Surrogate-model predictions

When As interstitial in the -1 charge state in YOF (R-3m) (rhombohedral) is calculated with ML-predicted HSE06, the migration barrier is 1.17 eV.

When interstitial Si atoms, q = 0 in LiTaO3 (rhombohedral) is calculated with ML-predicted r2SCAN, the hopping barrier for long-range diffusion is 1.06 eV.

We ran estimated HSE06 on a complex of Hf substituting for Zn and Y on the Zn site in InGaZnO4 (P2/m) (an ordered alloy) and found that its reaction energy gain for Hf_Zn(+2) + Y_Zn(+1) → Hf_Zn–Y_Zn(+3) is -0.43 eV.

When a copper atom occupying a gallium site paired with tin at a gallium site in wurtzite GaN (P63mc) is calculated with surrogate HSE06, the binding energy (positive if they attract) (Fermi level at the valence band's top) is 0.12 eV.

We ran surrogate HSE06 on Ca on Si's site next to P on Si's site in α-quartz SiO2 (remark: shallow levels aren't counted) and found that its 0/-1 transition level relative to the CBM (downward) is 5.46 eV.

We ran ML-estimated HSE06 on Ti substituting for Mo with one S atom in an interstitial position as its nearest neighbour in bulk 2H-MoS2 (remark: shallow levels aren't counted) and found that its 0/-2 level below the conduction band minimum is 0.34 eV.

We ran surrogate HSE06 on a nearest-neighbor pair of a Li_i interstitial and Zn on the Si site in 4H-SiC and found that its fixed-charge binding energy for Zn_Si(-1) + Li_i(+1) → Zn_Si–Li_i(0) is 1.11 eV.

When a nearest-neighbor pair of a K_i interstitial and Cd in place of one Mg atom in rock-salt MgO is calculated with estimated HSE06, the equilibrium binding energy at mid-gap is 0.1 eV.